A fitted model's guesses for known or invented materials (not first-principles results):

ML-r2SCAN+rVV10 with HSE06 band edges gives hexagonal CuScO$_{2}$ (11$\bar{2}$2) on top of cubic CsF (100) a valence band step from CsF to CuScO$_{2}$ of 4.29 eV.
ML-r2SCAN+rVV10 with HSE06 band edges gives R-3m RbTmO2(0001) on Fd-3m Si(111), fit 2 (remark: 4f levels left out) a valence band step from Si to RbTmO$_{2}$ of -0.27 eV.